Surrogate-model predictions

Within surrogate r²SCAN+rVV10, a tetragonal Ba₂Nb₅O₉(001)/tetragonal Ba₂ZrO₄(001) stack (remark: this method failed a lab check: work of separation) is found to have a work of separation per unit area of 2.54 J m⁻².
a tetragonal TiAl₃(001)/cubic TiN(100) stack was studied in surrogate r²SCAN+rVV10, where its work of separation per unit area equals 2.05 J m⁻².
a cubic InAs(110)/rhombohedral B₆As(101̄1) stack was studied in surrogate r²SCAN+rVV10, where its work of separation per unit area equals 1.97 J m⁻².
Within surrogate r²SCAN+rVV10, a hexagonal Zr(0001)/tetragonal Pd₄S(100) stack is found to have a work of separation per unit area of 4.74 J m⁻².
Within surrogate r²SCAN+rVV10, P6/mmm TaB2(10-11) on I41/amd Sn(110) is found to have a work of separation per unit area of 1.52 J m⁻².
a cubic Ir(111)/cubic SiC₂N₄(100) stack was studied in surrogate r²SCAN+rVV10 (remark: this method failed a lab check: work of separation), where its work of separation per unit area equals 1.11 J m⁻².
Within surrogate r²SCAN+rVV10, a trigonal CdAs₂O₆(101̄0)/NaCl-type LuN(100) stack is found to have a work of separation per unit area of 2.1 J m⁻².
a cubic TiC(100)/CsCl-type HoRh(111) stack was studied in surrogate r²SCAN+rVV10, where its work of separation per unit area equals 2.69 J m⁻².
a hexagonal Hf(0001)/tetragonal BaSe₃(100) stack was studied in surrogate r²SCAN+rVV10 (remark: this method failed a lab check: work of separation), where its work of separation per unit area equals 3.69 J m⁻².
Within surrogate r²SCAN+rVV10, a rhombohedral Bi₄Se₃(0001)/rhombohedral GeSb₂Te₄(0001) stack (remark: this method failed a lab check: work of separation) is found to have a work of separation per unit area of 0.4 J m⁻².
a tetragonal Hf₂Si(001)/α-W(100) stack was studied in surrogate r²SCAN+rVV10, where its work of separation per unit area equals 6.04 J m⁻².
a cubic LuRh₂(111)/hexagonal WC(101̄1) stack was studied in surrogate r²SCAN+rVV10, where its work of separation per unit area equals 4.54 J m⁻².
Within surrogate r²SCAN+rVV10, a hexagonal TaB₂(0001)/C49 ZrSi₂(010) stack is found to have a work of separation per unit area of 5.35 J m⁻².
Within surrogate r²SCAN+rVV10, a CaCu5-type ThIr₅(0001)/orthorhombic Fe₃C(010) stack is found to have a work of separation per unit area of 5.9 J m⁻².
a D8m W₅Si₃(100)/cubic BaTe(100) stack was studied in surrogate r²SCAN+rVV10 (remark: this method failed a lab check: work of separation), where its work of separation per unit area equals 1.14 J m⁻².
Pb(111) on ZnGa₂O₄(001) (spinel type) was studied in surrogate r²SCAN+rVV10 (remark: this method failed a lab check: a work of adhesion's change between two substrates), where its interface separation energy equals 0.83 J m⁻².